Machine-learning estimates for materials that may not exist (not first-principles results).

With ML-r2SCAN+rVV10 shifted to the HSE06 gap, we obtain for Cs<sub>2</sub>MgTiSe<sub>4</sub> in Fddd an optical birefringence (λ → ∞) of 0.098.